These calculated values have been blurred a little, so none is exact.

Evaluating the transition level ε(0/−) measured from the VBM for the C–vacancy complex (C_Si–Vac_Si) in 4H-silicon carbide (remark: C_Si–v_Si can rearrange into a lower defect) with approximate HSE06 hybrid DFT gives 1.57 eV.
Modelling the Ti–Y complex (Ti_Hf–Y_Hf) in monoclinic hafnium oxide (P21/c) with approximate HSE06 hybrid DFT, one finds that the transition level ε(−/2−) measured from the VBM is 3.85 eV.
Next is Li on Ga's site next to Zn on Ga's site in wurtzite GaN (P63mc), where approximate r2SCAN meta-GGA puts the transition level ε(−/2−) measured from the VBM at 0.29 eV.
Result for the F–N complex (F_O–N_O) in theta-alumina, approximate PBE0 level, transition level ε(2+/+) measured from the VBM: about 1.30 eV.
In the case of the C–Mg complex (C_B–Mg_B) in h-boron nitride (P63/mmc) (remark: C_B–Mg_B(-2) has rearranged away from the named sites), the transition level ε(0/2−) measured from the VBM from approximate PBE0 is 5.7 eV.
